To the reader: each result here is what a machine-learned model estimates the named functional would give, not a calculation or measurement. Some random noise has been added.

Based on ML-predicted HSE06, the defect-pair binding energy (all species neutral, positive for attraction) for the Cr-on-Mo substitution with substitutional C on the Se site as its nearest neighbour in monolayer MoSe2 is estimated at about 1.45 eV.
The short answer is that the ML-predicted HSE06 defect-pair binding energy for the first-neighbour pair formed by interstitial F and an interstitial Fe atom in zinc-blende ZnSe (remark: all defects neutral) is 2.0 eV.
The pair binding energy that ML-predicted HSE06 assigns to an interstitial O atom and Ni at an interstitial site in adjacent positions in the GaP (F-43m) lattice (remark: all defects neutral) is 1.2 eV.
The table lists the ML-predicted HSE06 defect-pair binding energy for Bi occupying one S site adjacent to F on the S sublattice in bulk 2H-MoS2 (remark: all defects neutral) as about 0.7 eV.
If you need the binding energy (drop in energy from two distant neutral defects to one neutral pair) for Bi on the Te sublattice with an extra Pd atom between lattice sites as its nearest neighbour in zinc-blende CdTe, ML-predicted HSE06 gives 1.1 eV.
For InP (F-43m) with an interstitial Fe atom sitting right next to a single Mo interstitial, ML-predicted HSE06 gives the defect binding energy (pair and separate parts all uncharged, positive means bound) as about 1.86 eV.
With exchange and correlation described by ML-predicted HSE06, the binding energy (neutral pair relative to its separate neutral parts, positive if bound) for an interstitial Ni atom in the first coordination shell of interstitial Co in MoS2 (P63/mmc) is about 1.13 eV.
The pair stabilization energy (energy saved by combining two neutral defects into a neutral complex) that ML-predicted HSE06 assigns to a single Si atom replacing In as a nearest neighbour of interstitial Co in InP is 0.6 eV.
ML-predicted HSE06 | the Ag-on-Ca substitution and Au at an interstitial site in adjacent positions in the fluorite CaF2 lattice | neutral-state binding energy | 2.0 eV
The ML-predicted HSE06 value of the pair stabilization energy (energy saved by combining two neutral defects into a neutral complex) for Cd occupying one Ca site in the first coordination shell of one Cu atom in an interstitial position in CaF2 is about 1.5 eV.
ML-predicted HSE06 | Ga2O3 with Pt at a site normally held by Ga sitting right next to the Au_Ga substitutional defect (remark: all defects neutral) | binding energy | 0.29 eV
Our ML-predicted HSE06 estimate of the pair dissociation energy (energy needed to split the neutral pair into isolated neutral defects) for a complex of a single Sb atom replacing Te and interstitial Zr at nearest-neighbour separation in CdTe is 1.97 eV.
This section concerns one Co atom adsorbed on the sheet adjacent to Cr at a site normally held by Te in monolayer MoTe2 (remark: all defects neutral), whose pair binding energy in ML-predicted HSE06 is about 1.4 eV.
For reference, the ML-predicted HSE06 binding energy (energy released when two neutral defects form a neutral pair) for P at a site normally held by Ge adjacent to the Pt_Ge substitutional defect in quartz-type GeO2 is about 4.17 eV.
What does ML-predicted HSE06 give for the complex binding energy (sum of the two neutral formation energies minus that of the neutral pair) of the H interstitial and Se on the As sublattice side by side in BAs (F-43m)? 0.85 eV.
In the ML-predicted HSE06 description of a complex of interstitial N and Pd on the Hf sublattice at nearest-neighbour separation in HfO2 (Pca21), the pair binding energy (energy of the isolated neutral defects minus that of the neutral pair) is about 2.2 eV.
The predicted pairing energy (isolated neutral defects minus neutral pair, positive if bound) for Sr occupying one Y site as a nearest neighbour of the O monovacancy in bixbyite Y2O3, using ML-predicted HSE06, is 4.8 eV.
In the case of one Pt atom in an interstitial position and one H atom in an interstitial position on neighbouring sites in β-Ga2O3, the neutral-state binding energy from ML-predicted HSE06 is about 0.93 eV.
